1. AgGaS₂ (101) covered by BaNbO₃ (100): ML-r²SCAN+rVV10 (remark: this method failed a lab check) separation work 1.28 J m⁻²
2. P21/m MoTe2(001) on P42/mnm NiF2(110): ML-r²SCAN+rVV10 (remark: this method failed a lab check) separation work 0.32 J m⁻²
3. Pm-3m MgPd(111) on Pnma TiSi(001), fit 4: ML-r²SCAN+rVV10 (remark: this method failed a lab check) separation work 2.93 J m⁻²
4. Ba₃V₂O₈ (0001) covered by RbMnF₃ (100): ML-r²SCAN+rVV10 (remark: this method failed a lab check) separation work 0.86 J m⁻²
5. rhombohedral Al₂O₃ (011̄2) covered by Cu₃Al (021): ML-r²SCAN+rVV10 (remark: this method failed a lab check) separation work 1.22 J m⁻²
6. CuAl (001) covered by PdCoO₂ (011̄2), coincidence cell 4: ML-r²SCAN+rVV10 (remark: this method failed a lab check) separation work 2.57 J m⁻²
7. Pnnm Pd2B(101) on C2/m GaTe(20-1): ML-r²SCAN+rVV10 (remark: this method failed a lab check) separation work 0.76 J m⁻²
8. cubic TaN (100) covered by Cr₂O₃ (011̄2), coincidence cell 2: ML-r²SCAN+rVV10 (remark: this method failed a lab check) separation work 2.50 J m⁻²